Neural-network predictions for possibly hypothetical materials (not simulated directly).

| crystal | space group | theory | result |
|---|---|---|---|
| CuNiO7P2 | P-1 | ML-r2SCAN and HSE06 | total infrared intensity 8318 km/mol |
| BaCd2Pt | Cmcm | ML-r²SCAN | elastic constant (C11) 80 GPa |
| AuSiY | P-6m2 | ML-r²SCAN | resistivity times mean free path along best axis 13.8 ×10⁻¹⁶ Ω m² |
| Ba2O6RhZr | Fm-3m | ML-r²SCAN | reflectance (650 nm) 18.0 % |
| BaSrCaWO6 | Pmm2 | ML-r²SCAN | hole polaron mass 9.6 m_e |
| Mg11Zn24BeO36 | P1 | ML-r²SCAN | isochoric specific heat at 298 K 0.574 J/(g K) |
| BiGeO5Y | C2 | ML-r²SCAN | estimated least direct gap with spin-orbit coupling 3.25 eV |
| Si1−xGex (x = 0.78125)/Si heterojunction (substrate: Ge(110)) | - | ML-HSE06 + SOC | estimated second layer's gap 0.82 eV |
| MnTa2U | Pmma | ML-r²SCAN | interband ε2 (0.5 eV) 87 |
| R-3m MoB2(01-12)/Pnma BaBr2(001) junction | - | ML-r2SCAN+rVV10 | shortest distance across 2.67 Å |
| HfPd4 | I4/m | ML-r²SCAN | mean sound speed 2.55 km/s |
| Ge2O7Sr2Zn(100) slab | P-42_1m | ML-r²SCAN | estimated gap at face 3.03 eV |